Y2MgO4 in P-62m was studied in ML-r2SCAN meta-GGA, where its high-frequency dielectric constant ε∞ equals 3.74.
AcNpO4(OH)2 in P-1 was studied in ML-r2SCAN meta-GGA, where its clamped-ion permittivity ε∞ computed with the r2SCAN functional equals 3.88.